Properties predicted by machine learning for materials that may not exist (not simulated directly)

Compound, Symmetry, Case, Theory, Remark, Result
CaB2O4, Pa-3, -, ML-DFT-HSE06, -, high-frequency dielectric constant ε_∞ 2.66
amorphous N36Si64 at 2.391 g/cm³, -, -, ML-DFT-r2SCAN, a learned potential made the glass, zero-frequency dielectric constant 12.1
HfZnAl, "P-6m2, no. 187", -, ML-DFT-r2SCAN, -, heat of formation -0.40 eV atom⁻¹
monolayer WSi2N4/Rh(111), -, -, ML-r2SCAN+rVV10, -, rigid work of separation 0.54 J/m2
Y2Fe3Ti(0001), "R-3m, no. 166", -, ML-DFT-PBEsol, -, work function Φ 2.89 eV
Hf5Al11, P4mm, -, ML-DFT-r2SCAN, -, heat of formation -0.41 eV atom⁻¹
amorphous Si41Sr37Ti12Al10 oxide, -, -, ML-DFT-r2SCAN, a learned potential made the glass, energy of formation per atom -3.17 eV atom⁻¹
Li6MnS4, "P42/nmc, no. 137", "Mn/Li site exchange, charge: 0", ML-r2SCAN+rVV10, -, antisite pair formation energy (nearby sites) 0.89 eV
Ca2Be5SiN6, "I4/mcm, no. 140", -, ML-DFT-r2SCAN, -, electronic contribution to the dielectric constant from r2SCAN 4.56
CdAlSbS(20-25), "R3m, no. 160", -, ML-DFT-r2SCAN, -, IP 5.20 eV
Rh4Si3As, "Pm, no. 6", -, ML-DFT-r2SCAN, -, bulk elastic modulus 197 GPa
Cu3Ge (copper germanide), "Cmcm, no. 63", "migration of the Cu vacancy, path: the easiest", ML-r2SCAN on a learned potential's paths, -, migration barrier 0.50 eV
amorphous 58.7Al2O3·23.8ZrO2·17.5SiO2, -, -, ML-DFT-r2SCAN, a learned potential made the glass, zero-frequency dielectric constant 9.9
monolayer MoSe2/Pt(111), -, -, ML-r2SCAN+rVV10 with HSE06 band edges, this method failed a lab check, n-type Schottky barrier 1.02 eV
Ag2Ge2P3IBr2, "P-1, no. 2", -, ML-DFT-r2SCAN, -, static relative permittivity 10.7
Mg2PO4, "I41/amd, no. 141", "neutral vacant Mg site (VMg), Mg-rich conditions", ML-r2SCAN+U, -, formation energy E_f 2.05 eV
RbNa3V4O12·4H2O, "Imm2, no. 44", -, ML-r2SCAN+rVV10, -, bulk elastic modulus 37.5 GPa
Bi solute in Pt at 500 K, -, -, ML-DFT-r2SCAN, -, ΔG_seg at grain boundaries -0.73 eV
monolayer BiOCl on Au(100), -, -, ML-r2SCAN+rVV10 with HSE06 band edges, this method failed a lab check, n-type Schottky barrier 0.00 eV
LaYLu2Zr2Al2, "C2/m, no. 12", -, ML-DFT-r2SCAN, -, bulk elastic modulus 62 GPa
Sc31AlO32(O2)16, "Cm, no. 8", -, ML-DFT-HSE06, -, predicted E_gap 5.31 eV
CuIn, P6/mmm, (10-11) surface, ML-r2SCAN+rVV10, -, work function Φ 4.30 eV
BaFeNiP2(001), "I-4m2, no. 119", -, ML-DFT-r2SCAN, -, specific surface energy 0.78 J/m2
AmNpNbPO8, Pmm2, -, ML-DFT-HSE06, -, predicted E_gap 1.66 eV